compound  functional  remark  energy of formation [eV/atom]
51.8Ta₂O₅·26.8La₂O₃·21.4TiO₂ glass  ML-DFT-r2SCAN  a learned potential made the glass  -3.13
Si₁₅Te₂₇Se₅₈ glass  ML-r²SCAN+D3  a learned potential made the glass  -0.13
amorphous Ge47Si28Se15Te10  ML-r²SCAN+D3  a learned potential made the glass  -0.05
Ge₁₆Sb₁₂Te₁₁Se₆₁ glass  ML-r²SCAN+D3  a learned potential made the glass  -0.12
amorphous Si85Al15 oxide  ML-DFT-r2SCAN  a learned potential made the glass  -2.92
Ga₈Se₈₄S₈ glass  ML-r²SCAN+D3  a learned potential made the glass  -0.03
72.6SiO₂·27.4Y₂O₃ glass  ML-DFT-r2SCAN  a learned potential made the glass  -3.30
Sr₀.₅₄Si₀.₃₅Ta₀.₁₁O₁.₁₉₈N₀.₂₁₁ glass  ML-DFT-r2SCAN  a learned potential made the glass  -2.88
amorphous Si42Sr31Ta15Y12 oxynitride with 20% N  ML-DFT-r2SCAN  a learned potential made the glass  -2.79
Si₂₁Sb₂₈Te₅₁ glass  ML-r²SCAN+D3  a learned potential made the glass  0.04
Al₁₃Sb₂₀Te₃₂Se₃₅ glass  ML-r²SCAN+D3  a learned potential made the glass  -0.26
amorphous Ge8Si7Se85  ML-r²SCAN+D3  a learned potential made the glass  -0.08